Machine-learning estimates, not calculations

When the hexagonal BaAg₅(101̄0)/rhombohedral LiTaO₃(112̄0) interface is calculated with estimated r2SCAN+rVV10 (remark: this method failed a lab check: work of separation), the work of separation W_sep is 1.13 J/m2. We ran estimated r2SCAN+rVV10 on the cubic YPt₃(100)/rhombohedral RbLaSe₂(101̄4) interface (remark: this method failed a lab check: work of separation) and found that its work of separation W_sep is 1.4 J/m2. When Pnma La2TiO5(001) on R-3m NaInSe2(01-12) is calculated with estimated r2SCAN+rVV10, the work of separation W_sep is 0.63 J/m2. When the CrVO4-type InVO₄(011)/rhombohedral B₆P(0001) interface is calculated with estimated r2SCAN+rVV10, the work of separation W_sep is 2.83 J/m2. We ran estimated r2SCAN+rVV10 on the orthorhombic Zr₃AlN(001)/L12-ordered CuAu₃(111) interface and found that its work of separation W_sep is 3.21 J/m2. When P-6m2 WC(10-10) on P63/mmc Ta4AlC3(0001) is calculated with estimated r2SCAN+rVV10, the work of separation W_sep is 5.9 J/m2. When the orthorhombic SrSn(010)/3C-Ag(110) interface is calculated with estimated r2SCAN+rVV10, the work of separation W_sep is 1.16 J/m2. When the tetragonal Ir₃Si(001)/body-centered cubic Ta(110) interface is calculated with estimated r2SCAN+rVV10, the work of separation W_sep is 6.46 J/m2. We ran estimated r2SCAN+rVV10 on F-43m ZnSe(100) on Fm-3m CdF2(110) and found that its work of separation W_sep is 0.96 J/m2. We ran estimated r2SCAN+rVV10 on Fm-3m PtSn2(111) on Fm-3m Ag(110) and found that its work of separation W_sep is 1.75 J/m2. When the cubic ScPt₃(111)/tetragonal Sn(100) interface is calculated with estimated r2SCAN+rVV10, the work of separation W_sep is 2.54 J/m2. When the chalcopyrite CuInTe₂(110)/tetragonal MnF₂(101) interface is calculated with estimated r2SCAN+rVV10, the work of separation W_sep is 0.35 J/m2. We ran estimated r2SCAN+rVV10 on the 4H SiC(0001)B/cubic HfO₂(111) interface and found that its work of separation W_sep is 2.13 J/m2. We ran estimated r2SCAN+rVV10 on the cubic SrPd₂(100)/hexagonal YCu₅(101̄0) interface and found that its work of separation W_sep is 2.54 J/m2. When the α-Ti₃SiC₂(0001)/orthorhombic InS(101) interface is calculated with estimated r2SCAN+rVV10 (remark: this method failed a lab check: work of separation), the work of separation W_sep is 3.47 J/m2. When Fm-3m CoSi2(110) on Pnma Ni2Ge(001) is calculated with estimated r2SCAN+rVV10, the work of separation W_sep is 4.2 J/m2.